Machine-learning estimates, not calculations

monoclinic HfO2, As on O's site next to K on Hf's site / ML-predicted HSE06 (remark: shallow levels aren't counted) / charge transition level (0/-2) below the conduction band minimum 2.69 eV
4H-SiC, P-on-C substitution immediately neighbouring one Ga atom in place of a host C atom / ML-HSE06 / binding energy, neutral complex from neutral partners 2.32 eV
silicon, single F interstitial paired with Se at a site normally held by Si at nearest-neighbour distance / surrogate HSE06 / neutral binding energy 1.52 eV